Predictions of a model fitted to DFT for possibly hypothetical materials.

With ML-r2SCAN+rVV10, we obtain for ruthenium aluminide (110)/W-ended CuAl2-type ditungsten boride (001) a spacing of 2.2 Å.